Rough figures, taken from calculations and perturbed at random

With approximate DFT-HSE06, we obtain for La on Al's site next to a vacancy of Al in alpha-Al2O3 [R-3c] (remark: La_Al–v_Al(-3) may not be converged; La_Al–v_Al can rearrange into a lower defect) a charge-state transition level (1-/3-) referenced to the VBM of 2.18 eV.
With approximate DFT-HSE06, we obtain for the tin-nitrogen pair (Sn_Hf–N_O) in monoclinic hafnium(IV) oxide [P2_1/c, #14] (remark: some electrons of N_O–Sn_Hf(-3) may be the host's own) a charge-state transition level (1-/3-) referenced to the VBM of 5.48 eV.